Properties predicted by machine learning for possibly hypothetical materials (not calculations)

crystal; symmetry; method; ε′(633 nm)
Nb2Ge; P-3m1; ML-DFT-r2SCAN; 3
Y4CdZn3; P4/mmm; ML-DFT-r2SCAN; 1
SrMg9Al3; C2/m, no. 12; ML-DFT-r2SCAN; -26
Zr6RhPt; R-3, no. 148; ML-DFT-r2SCAN; -9
Ba5Ta2CrBN3; I4_1/amd, no. 141; ML-DFT-r2SCAN; 2
Ag6GaSn; P4/mmm, no. 123; ML-DFT-r2SCAN; -19
Sc3Mg3N2Au; P-62m, no. 189; ML-DFT-r2SCAN; -1
Ag2RhIn; P4/mmm, no. 123; ML-DFT-r2SCAN; -2
Y2Rh4IrB4; Fmmm; ML-DFT-r2SCAN; 1
Sc5Ni4Au; P4/mmm, no. 123; ML-DFT-r2SCAN; -1
Co2SbTe; P-6m2, no. 187; ML-DFT-r2SCAN; -2
Pt3AuPb4; P-3m1, no. 164; ML-DFT-r2SCAN; -9
CaSrPdAg; P-6, no. 174; ML-DFT-r2SCAN; -7
Pt4LaB; P2/m; ML-DFT-r2SCAN; -2
Sc2ZrMg9; P4/mmm, no. 123; ML-DFT-r2SCAN; -4
SrAu2Ga2; P4/nmm, no. 129; ML-DFT-r2SCAN; -13
Ta6MnZn; Pm-3, no. 200; ML-DFT-r2SCAN; -9
ScZr3Ga; P-1, no. 2; ML-DFT-r2SCAN; -3
NaGeS2; R-3m, no. 166; ML-DFT-r2SCAN; 7
Te3PdS; Cmcm; ML-DFT-r2SCAN; -8
AsBiC; C2/m, no. 12; ML-r2SCAN+rVV10; 6
Te6P5; C2/m, no. 12; ML-r2SCAN+rVV10; -9
Y2Ir2Ge2B; C2/m, no. 12; ML-DFT-r2SCAN; 6
ZrW7; R-3m, no. 166; ML-DFT-r2SCAN; -2
TiNiRhIr; Pmm2, no. 25; ML-DFT-r2SCAN; 12
Ca2RhPdN4; Amm2, no. 38; ML-DFT-r2SCAN; 5
Mg2Cd3In6; P-1, no. 2; ML-DFT-r2SCAN; -36
Zr2Zn4PdPt8; C2/m; ML-DFT-r2SCAN; 3
Fe3CuAu2; P-3m1, no. 164; ML-DFT-r2SCAN; -8
Ta2WSe6; C2/m, no. 12; ML-r2SCAN+rVV10; 9
La2Ni3Al; Fmmm, no. 69; ML-DFT-r2SCAN; -6
LaTiC2; P6_3/mmc, no. 194; ML-DFT-r2SCAN; 4